ML estimates

| Crystal | Symmetry | System | Functional | Predicted E_gap at the surface [eV] |
|---|---|---|---|---|
| BeGeN₂ | R3̄m | (0001) surface | ML-r²SCAN | 2.06 |
| triclinic bismuth tantalate | - | (001) surface | ML-r²SCAN | 3.33 |
| AgFeCr2O8 | C2/m | (110) surface | ML-r²SCAN+U | 0.95 |
| TlLaSe₂ | Pbcm | (111) surface | ML-r²SCAN+rVV10 | 1.59 |
| La₄N₂Te₂Se | C2/m | (001) surface | ML-r²SCAN | 0.78 |
| Ag₂CaS₂ | P3̄m1 | (101̄2) surface | ML-r²SCAN | 1.15 |
| BeIn2SiN4 | I-42m | (103) surface | ML-r²SCAN | 1.23 |
| LaSI | P4/nmm | (001) surface | ML-r²SCAN+rVV10 | 2.89 |